Properties predicted by machine learning for materials that may not exist.

According to ML-r²SCAN+rVV10, orthorhombic Sn2Ge4Os3Se3S4 (space group Pnma) has an effective mass of a hole (m*_h) of 0.65 mₑ.